These calculated values have been blurred a little, so none is exact.

What does approximate hybrid DFT (HSE06) give for the E$_{CBM}$ - E(2+/+) of an Al-on-Ge substitution next to a vacancy on the O sublattice ($\mathrm{Al_{Ge}}$–$\mathrm{V_{O}}$) in alpha-quartz GeO$_2$ (remark: a lower state of Al_Ge–v_O(+2) may be missing)? about 4.60 eV.
Here the E$_{CBM}$ - E(−/2−) for a La-on-Ca substitution next to a La-on-Ca substitution ($\mathrm{La_{Ca}}$–$\mathrm{La_{Ca}}$) in alpha-CaF$_2$ (remark: the host may rearrange around La_Ca–La_Ca(-1); the host may rearrange around La_Ca–La_Ca(-2)) is given by approximate hybrid DFT (HSE06) as about 0.6 eV.
With the approximate hybrid DFT (HSE06) functional, the E$_{CBM}$ - E(0/−) for a B-on-Al substitution next to the N self-interstitial ($\mathrm{B_{Al}}$–$\mathrm{N_{i}}$) in w-AlN works out to 2.44 eV.
Property: E$_{CBM}$ - E(2+/0); system: a Sn-on-In substitution next to H at an interstitial site ($\mathrm{Sn_{In}}$–$\mathrm{H_{i}}$) in InGaZnO$_4$ (P2/m, chemically ordered alloy) (remark: at or just beyond a band edge in HSE06); approximate hybrid DFT (HSE06) value: 0.42 eV.
Approximate hybrid DFT (HSE06) | a Be-on-Ga substitution next to a vacancy on the Ga sublattice ($\mathrm{Be_{Ga}}$–$\mathrm{V_{Ga}}$) in cubic GaAs (remark: Be_Ga–v_Ga can rearrange into a lower defect) | E$_{CBM}$ - E(2−/3−) | 0.59 eV
Going by approximate hybrid DFT (HSE06), the E$_{CBM}$ - E(−/2−) for a Si-on-In substitution next to a vacancy on the In sublattice ($\mathrm{Si_{In}}$–$\mathrm{V_{In}}$) in ZB InP (remark: Si_In–v_In can rearrange into a lower defect) should be 0.76 eV.
According to approximate hybrid DFT (HSE06), the E$_{CBM}$ - E(0/−) for an Al-on-B substitution next to an O-on-N substitution ($\mathrm{Al_{B}}$–$\mathrm{O_{N}}$) in hexagonal BN equals about 1.63 eV.
Approximate hybrid DFT (HSE06) | a Ge substitutional next to the Si self-interstitial ($\mathrm{Ge_{Si}}$–$\mathrm{Si_{i}}$) in diamond cubic Si | E$_{CBM}$ - E(0/−) | 0.08 eV
The approximate hybrid DFT (HSE06) result for the E$_{CBM}$ - E(−/2−) of Al vacancy in wurtzite AlN (P63mc) (remark: v_Al can rearrange into a lower defect) is 3.6 eV.
